# Neural-network predictions for materials that may not exist

ML-r2SCAN meta-GGA gives Pd2In2SrBa3N2 (#42) an estimated band gap of 0.00 eV.